Approximate values from a learned model for known or invented materials (not first-principles results):

## Sr3V6Ni9O32 (P1)
ML-r2SCAN+U and HSE06 results
max. longitudinal piezo coefficient e: 0.69 C/m2

## Na4ThMo4O16 (C2/c)
ML-r2SCAN+SOC results
VB spin-splitting coefficient α: 0.0000 eV Å

## PaLi2NaTeO4 (I4/m)
ML-r2SCAN results
cohesive energy: 5.03 eV/atom

## Al25Mg2Y3La14 (Fmm2)
ML-r2SCAN results
interband part of Im ε(ω) at a photon energy of 1 eV: 40.7